These calculated values have been blurred a little, so none is exact.

For a system consisting of V_O-mediated S_O diffusion in tetragonal TiO2 (I4_1/amd, anatase, doubly positive), the approximate HSE migration energy (E_m) for three-dimensional transport is 1.76 eV.
With exchange and correlation described by approximate r²SCAN, the migration energy (E_m) for three-dimensional transport for migration of the tungsten interstitial in ZnSe (triply positive, unpaired electrons: 3) is 2.06 eV.
Within the approximate HSE approximation, the migration energy (E_m) for three-dimensional transport for Ag migration by the interstitial mechanism in AlAs (F-43m, zinc-blende, charge +1) takes the value 0.4 eV.
Here the migration energy (E_m) for three-dimensional transport for vanadium migration by the vacancy mechanism in TaC (Fm-3m, rock-salt, on Ta's site, paired with a vacancy of Ta) (remark: The lowest form has the vacancy as far from the guest as the definition allows, so they may repel, and be kept together only by the definition) is given by approximate r²SCAN as about 4.96 eV.
Property: migration barrier in the (0 0 1) plane; system: migration of the gallium interstitial in hexagonal BeO (P6_3mc, wurtzite, singly positive); approximate HSE value: about 1.2 eV.
Applied to migration of the molybdenum interstitial in cubic BAs (F-43m, zinc-blende, singly positive, unpaired electrons: 1) (remark: If the spin changes on the way, to 3 unpaired electrons, the barrier in r2SCAN could be as low as 3.10 eV; If the spin changes on the way, to 3 unpaired electrons, the barrier in HSE06 could be as low as 3.05 eV), approximate r²SCAN gives the migration energy (E_m) for three-dimensional transport as about 3.11 eV.
Density functional theory with approximate HSE puts the migration energy (E_m) for three-dimensional transport for migration of the tantalum interstitial in cubic Y2O3 (Ia-3, bixbyite, net charge +5) (remark: r2SCAN's barrier changed by -0.42 eV from the smaller supercell to the larger, so it may not be converged in the cell's size; In r2SCAN a form with the displaced host atom further from the guest, or the host further rearranged, lies up to 0.8 eV below the lowest compact form) at about 1.75 eV.
Our approximate r²SCAN estimate of the migration barrier in the (0 0 1) plane for migration of the cobalt interstitial in hexagonal BN (P6_3/mmc, hexagonal, singly positive, unpaired electrons: 2) is about 0.8 eV.
This section concerns migration of the hafnium interstitial in tetragonal SrTiO3 (I4/mcm, tetragonal, triply positive, unpaired electrons: 1), whose migration energy (E_m) for three-dimensional transport in approximate r²SCAN is 2.7 eV.
Method: approximate r²SCAN; property: E_m along [1 -1 0]; structure: migration of the nitrogen interstitial in tetragonal SnO2 (P4_2/mnm, rutile, singly positive, unpaired electrons: 2) (remark: If the spin changes on the way, to 0 unpaired electrons, the barrier in r2SCAN could be as low as 1.06 eV; If the spin changes on the way, to 0 unpaired electrons, the barrier in HSE06 could be as low as 1.03 eV); value: about 1.51 eV.
Approximate r²SCAN migration barrier in the (0 0 1) plane for V_Ta-mediated Mn_Ta diffusion in hexagonal TaN (P-6m2, WC-type): about 2.97 eV.
This section concerns V_Ti-mediated Ag_Ti diffusion in hexagonal Ti (P6_3/mmc, hcp), whose migration barrier in the (0 0 1) plane in approximate r²SCAN is about 0.6 eV.
For the migration energy (E_m) for three-dimensional transport of migration of the nickel interstitial in InP (net charge 0), approximate HSE yields 0.6 eV.
Turning to migration of the helium interstitial in tetragonal GeO2 (P4_2/mnm, rutile, net charge 0), the approximate HSE E_m along [0 0 1] amounts to 0.02 eV.
